Predictions of a model fitted to DFT (not first-principles results).

| compound | symmetry | theory | energy of formation [eV per atom] |
|---|---|---|---|
| NiVO | No. 123 | ML-DFT-r2SCAN | -1.24 |
| Li2NiSn(AsO4)2 | P-1 | ML-r2SCAN+U | -1.70 |
| BiZn6Sn2 | C2/m | ML-DFT-r2SCAN | 0.12 |
| AuZn2Ga | No. 65 | ML-DFT-r2SCAN | -0.08 |
| RhAl2Cu3Ga3 | No. 35 | ML-DFT-r2SCAN | -0.32 |
| KMgSb | No. 129 | ML-r2SCAN+rVV10 | -0.75 |
| ScMg2Co | No. 99 | ML-DFT-r2SCAN | -0.10 |
| VZn5 | No. 65 | ML-DFT-r2SCAN | -0.05 |
| RaTaO2N | No. 123 | ML-DFT-r2SCAN | -2.47 |
| MoSi2O7 | Pnc2 | ML-r2SCAN+rVV10 | -2.61 |
| Rh3Pd2 | No. 139 | ML-r2SCAN+D4 | 0.06 |
| PTeBr | P3m1 | ML-r2SCAN+D4 | -0.10 |